Machine-learning estimates for real and hypothetical materials (not first-principles results).

We ran ML-r2SCAN+rVV10 with HSE06 band edges on cubic BaSnO3 (100) on top of cubic InSb (110) and found that its VBM of BaSnO3 relative to InSb is -2.7 eV.
When trirutile Bi2MgO6 (100) on top of cubic RbGeI3 (110) is calculated with ML-r2SCAN+rVV10 with HSE06 band edges, the VBM of Bi2MgO6 relative to RbGeI3 is -2.5 eV.
We ran ML-r2SCAN+rVV10 with HSE06 band edges on α-SnWO4 (010) on top of spinel MgIn2S4 (100) and found that its VBM of SnWO4 relative to MgIn2S4 is 1.2 eV.
When Fd-3m C(111) on Pnma SnS(100) is calculated with ML-r2SCAN+rVV10 with HSE06 band edges, the VBM of C relative to SnS is -0.7 eV.
We ran ML-r2SCAN+rVV10 with HSE06 band edges on P3121 Te(10-10) on I4/mcm SrS2(001), fit 2 and found that its VBM of Te relative to SrS2 is 1.0 eV.
We ran ML-r2SCAN+rVV10 with HSE06 band edges on P41212 TeO2(110) on R3m MoS2(0001) and found that its VBM of TeO2 relative to MoS2 is -0.5 eV.
When tetragonal Cu2ZnSnSe4 (001) on top of monoclinic LuNbO4 (110) is calculated with ML-r2SCAN+rVV10 with HSE06 band edges, the VBM of Cu2ZnSnSe4 relative to LuNbO4 is 2.7 eV.
When Fm-3m BaTe(100) on Pnma Na2S5(001), fit 3 is calculated with ML-r2SCAN+rVV10 with HSE06 band edges, the VBM of BaTe relative to Na2S5 is 1.2 eV.
We ran ML-r2SCAN+rVV10 with HSE06 band edges on I-42d MgGeP2(101) on Fm-3m PbSe(111) and found that its VBM of MgGeP2 relative to PbSe is -0.6 eV.
We ran ML-r2SCAN+rVV10 with HSE06 band edges on orthorhombic RuAs2 (010) on top of orthorhombic YCuS2 (100) and found that its VBM of RuAs2 relative to YCuS2 is 0.4 eV.
When monoclinic Ta2O5 (100) on top of tetragonal BaTiO3 (100) is calculated with ML-r2SCAN+rVV10 with HSE06 band edges, the VBM of Ta2O5 relative to BaTiO3 is -0.4 eV.
When cubic CdTe (110) on top of trigonal Pr2O2S (0001) is calculated with ML-r2SCAN+rVV10 with HSE06 band edges (remark: 4f levels left out), the VBM of CdTe relative to Pr2O2S is 0.9 eV.
When spinel ZnRh2O4 (100) on top of cubic Xe (100), lattice match 4 is calculated with ML-r2SCAN+rVV10 with HSE06 band edges, the VBM of ZnRh2O4 relative to Xe is 2.1 eV.
When orthorhombic CaNb2O4 (010) on top of cubic CsBr (110) is calculated with ML-r2SCAN+rVV10 with HSE06 band edges, the VBM of CaNb2O4 relative to CsBr is 4.3 eV.
We ran ML-r2SCAN+rVV10 with HSE06 band edges on Pm-3m KMgF3(100) on Pnma Ca2Si(001) and found that its VBM of KMgF3 relative to Ca2Si is -7.2 eV.
We ran ML-r2SCAN+rVV10 with HSE06 band edges on Fd-3m C(100) on Pm-3m BaSnO3(100), fit 3 and found that its VBM of C relative to BaSnO3 is 1.9 eV.